{"compound": "MoHfC2 (10-14)", "space_group": "R-3m", "method": "an ML model of the study of adsorption in HSE06 (starting from r²SCAN's structures)", "H adsorption energy (HSE06) [eV]": -0.25}
{"compound": "Cr4Ni5 (301)", "space_group": "I4/mmm", "method": "ML-RPBE", "S adsorption energy (RPBE) [eV]": -2.33}
{"compound": "SrMgO2 (001)", "space_group": "Pnma", "method": "an ML model of the study of adsorption in HSE06 (starting from r²SCAN's structures)", "F adsorption energy (HSE06) [eV]": 0.19}
{"compound": "Ni3Pd11Sb2", "space_group": "C2/m", "system": "(31-1) surface", "method": "ML-RPBE", "C adsorption energy (RPBE) [eV]": 2.44}
{"compound": "CuNiAsS2", "space_group": "Pmmn", "system": "(001) surface", "method": "ML-RPBE", "DFT-RPBE CO adsorption energy [eV]": -0.36}
{"compound": "RbBaSb4Pd3Au2 (010)", "space_group": "C2/m", "method": "ML-RPBE", "S adsorption energy (RPBE) [eV]": -0.62}
{"compound": "BeHf3Ge2 (10-10)", "space_group": "P6_3/mmc", "method": "ML-RPBE", "Cl adsorption energy (RPBE) [eV]": -2.27}
{"compound": "Ho3Cu2Ga3", "space_group": "Cmcm", "system": "(010) surface", "method": "ML-RPBE", "O adsorption energy (RPBE) [eV]": -1.86}
{"compound": "Ca2Ni2Mg", "space_group": "I41/amd", "system": "(001) surface", "method": "ML-RPBE", "N adsorption energy (RPBE) [eV]": -0.64}
{"compound": "Ta2Au2C (0001)", "space_group": "P-3m1", "method": "an ML model of the study of adsorption in HSE06+D4 (starting from r²SCAN's structures)", "O adsorption energy (HSE06+D4) [eV]": 2.60}
{"compound": "CoFe2N3 (101)", "space_group": "Imm2", "method": "ML-r2SCAN", "r2SCAN-calculated fluorine adsorption energy ΔE_F [eV]": -0.46}
{"compound": "AlGe", "space_group": "F-43m", "system": "(100) surface", "method": "ML-RPBE", "DFT-RPBE CO adsorption energy [eV]": -0.33}